Surrogate-model predictions

According to ML-r2SCAN+rVV10, Y2Si2O7(110) covered by Sn(100) (remark: this method failed a lab check: a work of adhesion's change between two substrates) has a work of separation of 0.48 J/m².
According to ML-r2SCAN+rVV10, a face-centered cubic Al(111)/tetragonal TiAl(101) junction has a work of separation of 3.21 J/m².
According to ML-r2SCAN+rVV10, Fm-3m Ag(110) on Ibam Ti6Ge5(011) has a work of separation of 2.4 J/m².
According to ML-r2SCAN+rVV10, Pm-3m HoHg(111) on C2/m NbAs2(20-1) has a work of separation of 2.56 J/m².
According to ML-r2SCAN+rVV10, Al2SiO5(001) covered by Mo(110) (remark: this method failed a lab check: a work of adhesion's change between two substrates) has a work of separation of 1.47 J/m².
According to ML-r2SCAN+rVV10, a tetragonal FeNi(001)/tetragonal SnF4(001) junction (remark: this method failed a lab check: work of separation) has a work of separation of 1.73 J/m².
According to ML-r2SCAN+rVV10, a body-centered cubic Li(111)/β-Co(111) junction has a work of separation of 2.15 J/m².
According to ML-r2SCAN+rVV10, an inverse perovskite Ti3InN(100)/3C-Ag(110) junction has a work of separation of 2.24 J/m².
According to ML-r2SCAN+rVV10, a full-Heusler Co2MnAl(110)/cubic CdS(110) junction (remark: this method failed a lab check: work of separation) has a work of separation of 1.64 J/m².
According to ML-r2SCAN+rVV10, a hexagonal La(0001)/trigonal La2O2S(01-11) junction (remark: this method failed a lab check: work of separation) has a work of separation of 1.14 J/m².
At the ML-r2SCAN+rVV10 level, Pm-3m PrHg(100) on P63mc MoN(10-10) shows a work of separation of 3.18 J/m².
According to ML-r2SCAN+rVV10, an orthorhombic PtSi(101)/β-BiF3(101) junction (remark: this method failed a lab check: work of separation) has a work of separation of 0.63 J/m².